Estimates, from a fitted model

For each compound: ML-estimated melting point [K]; ML-estimated enthalpy of formation [eV/atom]; ML-estimated highest phonon frequency ω_max [cm⁻¹]; ML-estimated Debye θ [K]
B2GaLiMn3O8: 1500 -2.35 1246 512
cobalt chloride Co2Cl (P6_3/mmc, no. 194): 1000 -0.39 336 265
Cs0.75Na0.25BH4: 700 -0.38 2390 224
Cs2CeBr6: 920 -2.09 176 125
Zr-Pt-Sn compound ZrPtSn: 2000 -1.11 197 321
Rb2AgF3: 820 -2.25 281 204
V-Al compound V5Al: 1700 -0.13 369 451
nickel antimonide Ni3Sb2: 1300 -0.28 269 303